- (0001) Cu2Au2Ti3Sb4 surface [R-3m, No. 166]: ML-DFT (r2SCAN) surface energy 0.6 J/m2
- ScYLaSrO5Cl [Pcca, No. 54]: ML-r²SCAN+rVV10 formation energy -3.6 eV/atom